# Predictions of a model fitted to DFT (not first-principles results)

When Sr<sub>4</sub>OF<sub>6</sub> [P4<sub>2</sub>/nmc] is calculated with ML-DFT-r2SCAN, the ε<sub>elec</sub> from r2SCAN is 2.28.
When BaInCl<sub>5</sub> [C2/c] is calculated with ML-r2SCAN+rVV10, the predicted band gap is 3.56 eV.
We ran ML-r2SCAN+rVV10 on a neutral As vacancy in In4Sb3As [P-43m] (As-rich) and found that its formation enthalpy is 2.75 eV.
When CsAgTeSe<sub>2</sub> [C2/m] is calculated with ML-r2SCAN+rVV10, the valence-band hole effective mass is 0.81 m0.
We ran ML-r2SCAN+D4 on ScBr [R-3m] and found that its E<sub>form</sub> is -1.35 eV atom⁻¹.
We ran ML-DFT-r2SCAN on Er<sub>2</sub>SiF [R-3m] and found that its E<sub>form</sub> is -1.79 eV atom⁻¹.
When Cu<sub>3</sub>Ni<sub>3</sub>Pd<sub>4</sub> [Cm] is calculated with ML-DFT-r2SCAN, the modulus of rigidity is 62 GPa.
When the a-SiO<sub>2</sub>/a-HfO<sub>2</sub> interface with Bi–Ra oxide interlayer (cation ratio 50:50) is calculated with ML-DFT-r2SCAN (remark: a learned potential made the glass; this method failed a lab check; the HfO2 is largely crystalline), the change in threshold voltage is -1.177 V.
When P-62m Pd2Si(10-10) on P63/mmc YSF(0001) is calculated with ML-r2SCAN+rVV10 with HSE06 band edges (remark: this method failed a lab check), the electron barrier height is 1.13 eV.
When Ir(001) on top of Co-terminated CoSi(111) is calculated with ML-r2SCAN+rVV10 (remark: this method failed a lab check), the work of interfacial separation per unit area is 4.73 J/m².
We ran ML-r2SCAN+rVV10 on bilayer YSe<sub>3</sub> (remark: this method failed a lab check) and found that its separation work is 0.372 J/m².
We ran ML-r2SCAN with HSE06 band edges on a Li-on-Zn substitution (Li<sub>Zn</sub>) in SrZnPF [P4/nmm] (in the growth that favours it most) (remark: further charges may be stable) and found that its formation energy (E<sub>F</sub> = E<sub>g</sub>/2) is -0.35 eV.
We ran ML-DD-RSH-CAM on a C-on-N substitution (C<sub>N</sub>) in Be<sub>2</sub>GeSiN<sub>4</sub> [I-4] (remark: further charges may be stable) and found that its (−/0) acceptor level above the valence band is 2.44 eV.
When an In<sub>0.0625</sub>Al<sub>0.9375</sub>N/GaN heterostructure, pseudomorphic on Mg<sub>0.0625</sub>Zn<sub>0.9375</sub>O(0001) is calculated with ML-HSE06 with spin–orbit coupling (remark: this method failed a lab check), the valence band step from the second layer to the first layer is -0.48 eV.
When Mg<sub>7</sub>CrSi<sub>4</sub>Sn<sub>4</sub>As<sub>16</sub> [Cc] is calculated with ML-DFT-r2SCAN, the low-frequency dielectric constant is 13.0.
We ran ML-DFT-PBEsol on Sm<sub>4</sub>TaN<sub>5</sub>(0 1 0) surface [C2/m] and found that its workfunction is 2.16 eV.